At the ML-HSE level, CaMn(BO3)2 (R-3) shows a high-frequency dielectric constant ε∞ of 4.00.
At the ML-r²SCAN level, Mg6SiSn2H9C6 (P-1) shows a bulk modulus K of 32.0 GPa.
At the ML-G0W0 with spin-orbit coupling level, WBe3N4 (P63mc) shows a predicted VBM–CBM gap of 4.69 eV.
According to ML-r²SCAN, HfAuCsS3(150) surface (Cmcm) has a surface energy γ of 0.34 J/m^2.
According to ML-r2SCAN+rVV10, the BeO(10-10)/NbPd3(001) interface (remark: this method failed a lab check) has a separation work of 1.77 J/m^2.
According to ML-r2SCAN with HSE06's shift, amorphous Zr46Nb28Hf26 oxide (remark: a learned potential made the glass; this method failed a lab check) has a predicted Tauc optical gap of 4.40 eV.
At the ML-r²SCAN level, amorphous Bi50Zr43Nb7 oxide (remark: a learned potential made the glass) shows a low-frequency dielectric constant of 25.7.
According to ML-r2SCAN+rVV10, NbLiCs2Te4(111) surface (Fddd) has an ionization potential of 4.28 eV.
At the ML-r²SCAN level, CoSc2As (P21/m) shows a predicted VBM–CBM gap of 0.00 eV.
According to ML-r2SCAN+rVV10, melt-quenched amorphous Si0.61Zr0.28B0.11O1.945 (remark: a learned potential made the glass) has a ΔE_form of -3.08 eV/atom.
According to ML-r²SCAN, Al2RhRe (Fm-3m) has a predicted VBM–CBM gap of 0.00 eV.
At the ML-r²SCAN level, AlZnCa2 (P4/mmm) shows an unscreened plasma frequency of 5.46 eV.
According to ML-r²SCAN, RhGe2 (Pnma) has an average linear thermal expansion coefficient at 300 K of 10.2 10⁻⁶/K.
According to ML-r²SCAN, melt-quenched amorphous Sc0.43Ta0.35Y0.22OxNy (N/(N+O) = 0.07) (remark: a learned potential made the glass) has a predicted Eg (with band tails) of 3.47 eV.
According to ML-DD-RSH-CAM, Cl on O's site in LaFe4Au3O12 (Im-3) (remark: further charges may be stable) has an E(+/0) - E_VBM of 2.69 eV.
According to ML-r2SCAN+rVV10, TaC(100)/monolayer SnS has an unrelaxed W_sep of 0.83 J/m^2.
According to ML-HSE, a B-on-Ge substitution (B_Ge) in ordered Ba0.5Ca1.5Ge (Pmc21) (remark: further charges may be stable) has an E(0/-) - E_VBM of 0.46 eV.
At the ML-r2SCAN with HSE06 band edges level, ZrNi2Ga in contact with F-terminated diamond(001) (remark: this method failed a lab check) shows an n-SBH of 0.60 eV.
According to ML-HSE, Y3Ba6Ge4N7 (R3) has a predicted VBM–CBM gap of 0.06 eV.
At the ML-r2SCAN+rVV10 with HSE06 band edges level, Y on Sr's site in SrAu2S2 (I41/amd) (in the growth that favours it most) (remark: further charges may be stable) shows a ΔHf (EF = E_VBM + Eg/2) of 1.36 eV.
At the ML-r2SCAN+D3 level, melt-quenched amorphous As17S52Te31 (remark: a learned potential made the glass) shows an energy of formation per atom of 0.04 eV/atom.
At the ML-HSE level, Ag vacancy in AgMgInTe3 (C2221) (remark: further charges may be stable) shows an E(0/-) - E_VBM of 0.07 eV.
According to ML-r²SCAN, C22H34Co2N2O20 (Cc) has an average linear thermal expansion coefficient at 300 K of 16.0 10⁻⁶/K.
At the ML-r²SCAN level, a neutral vacancy on the Sn sublattice (V_Sn) in Sn2Cu2Ce (P4/nmm) (Sn-rich) shows an energy of formation of 1.42 eV.
At the ML-r²SCAN level, Ni3Y2La3 (Immm) shows a rigidity modulus of 18.7 GPa.
At the ML-r²SCAN level, Cu2O4 (C2/m) shows a direction-averaged phonon thermal conductivity of the isotopically pure crystal at 300 K from the Boltzmann transport equation with r2SCAN of 21.2 W/m-K.
At the ML-r²SCAN level, BeP2O6 (beryllium polyphosphate) (C2221) shows an effective mass of a hole (m*h) of 5.1 mₑ.
At the ML-r2SCAN+rVV10 level, Co3Zr3O(311) surface (Fd-3m) shows a surface energy γ of 2.40 J/m^2.
According to ML-r2SCAN+rVV10, melt-quenched amorphous Si0.61Al0.3Y0.09O1.805 (remark: a learned potential made the glass) has a ΔE_form of -3.10 eV/atom.
At the ML-r²SCAN level, Ni3Fe5 (I4/mmm) shows an unscreened plasma frequency of 6.40 eV.
At the ML model of the study of adsorption in HSE06+D4 (starting from r2SCAN's structures) level, Co3Si5(010) surface (Cmcm) shows a CO adsorption energy (HSE06+D4) of -1.32 eV.
At the ML-r2SCAN+rVV10 level, amorphous Ta83In9La8 oxide (remark: a learned potential made the glass) shows a gravimetric density of 7.46 g/cm^3.